Calculated results with some random noise added

{"formula": "4H-SiC", "sg": "P63mc", "case": "Si on C's site next to Si on C's site", "xc": "approximate HSE06", "Eb (positive means attraction) for neutral pair from neutral constituents [eV]": -0.29}
{"formula": "β-Ga2O3", "sg": "C2/m", "case": "Li on Ga's site next to a vacancy of O", "xc": "approximate HSE06", "Eb (positive means attraction) for (Li_{Ga}-V_{O})^2+ from Li_{Ga}^0 + V_{O}^2+ [eV]": 1.34}
{"formula": "baddeleyite (ZrO2)", "case": "V_{Zr}–H_{i}", "xc": "approximate HSE06", "remark": "the host may rearrange around v_Zr–H_i(+1); the host may rearrange around v_Zr(0); v_Zr can rearrange into a lower defect", "Eb (positive means attraction) for (V_{Zr}-H_{i})^+ from V_{Zr}^0 + H_{i}^+ [eV]": 1.46}
{"formula": "wurtzite GaN", "sg": "P63mc", "case": "Be on Ga's site next to Li on Ga's site", "xc": "approximate HSE06", "remark": "the host may rearrange around Be_Ga–Li_Ga(0)", "(0/2−) transition level above the valence band [eV]": 1.53}
{"formula": "alpha-Al2O3", "case": "C_{Al}–Ti_{Al}", "xc": "approximate HSE06", "remark": "C_Al–Ti_Al(-3) has rearranged away from the named sites; the host may rearrange around C_Al(-3)", "Eb (positive means attraction) for (C_{Al}-Ti_{Al})^3- from C_{Al}^3- + Ti_{Al}^0 [eV]": 1.56}
{"formula": "HfO2", "sg": "Pca21, no. 29", "case": "C_{O}–Sr_{Hf}", "xc": "approximate HSE06", "Eb (positive means attraction) for (C_{O}-Sr_{Hf})^4- from C_{O}^2- + Sr_{Hf}^2- [eV]": -1.78}
{"formula": "Si", "sg": "Fd-3m", "case": "Ca migration by the interstitial mechanism, diamond-cubic, charge +2", "xc": "approximate r²SCAN", "ΔEm for 3D migration [eV]": 1.76}
{"formula": "hexagonal La2O3", "sg": "P-3m1, no. 164", "case": "H_{i}–H_{i}", "xc": "approximate HSE06", "Eb (positive means attraction) for Fermi level at the host's own trapped hole's level [eV]": 0.57}
{"formula": "InGaZnO4", "sg": "P2/m, no. 10", "case": "Al_{Zn}–O_{i}, alloy in an ordered configuration", "xc": "approximate HSE06", "(+/−) transition level above the valence band [eV]": 1.46}
{"formula": "Si3N4", "sg": "P63/m, no. 176", "case": "migration of the As_{N}–V_{N} pair, β-phase, 1+ charge state", "xc": "approximate HSE06", "ΔEm ([0 0 1] direction) [eV]": 4.88}
{"formula": "WSe2", "sg": "P63/mmc", "case": "Si migration by the interstitial mechanism, bulk 2H, charge +2", "xc": "approximate r²SCAN", "Em in the (0 0 1) plane [eV]": 0.87}
{"formula": "wurtzite AlN", "sg": "P63mc, no. 186", "case": "O_{N}–Zn_{Al}", "xc": "approximate HSE06", "remark": "at or just beyond a band edge in HSE06", "(0/2−) transition level below the conduction band [eV]": 0.07}